Formula	Method	Unrelaxed work of separation W_sep [J m-2]
monolayer WSi2N4/Pb(110) interface	ML-r²SCAN+rVV10	0.29